Machine-learning estimates, not calculations

{"compound": "Pnma GdScO3(100) on F-43m AgI(110)", "method": "surrogate r²SCAN+rVV10", "W_sep [J/m^2]": 0.46}
{"compound": "Rh(111)–rhombohedral trifluoride-structured AlF3(11−20) interface", "method": "surrogate r²SCAN+rVV10", "remark": "this method failed a lab check: a work of adhesion's change between two substrates", "W_sep [J/m^2]": 0.3}
{"compound": "LaRu2(111) with a CoGe2(110) overlayer", "method": "surrogate r²SCAN+rVV10", "W_sep [J/m^2]": 3.02}
{"compound": "ScRh3(100) with a Nb2GaC(0001) overlayer", "method": "surrogate r²SCAN+rVV10", "W_sep [J/m^2]": 6.05}
{"compound": "Hf2N2S(0001) with a Ru(0001) overlayer", "method": "surrogate r²SCAN+rVV10", "remark": "this method failed a lab check: work of separation", "W_sep [J/m^2]": 2.65}
{"compound": "zinc-blende BN(110) with a RuSb2(110) overlayer", "method": "surrogate r²SCAN+rVV10", "W_sep [J/m^2]": 0.51}
{"compound": "Fm-3m Ir(110) on R-3m Sr2NI(0001)", "method": "surrogate r²SCAN+rVV10", "remark": "this method failed a lab check: work of separation", "W_sep [J/m^2]": 0.77}
{"compound": "CaCO3(10-14) with a Re(10-11) overlayer", "method": "surrogate r²SCAN+rVV10", "remark": "this method failed a lab check: work of separation", "W_sep [J/m^2]": 0.95}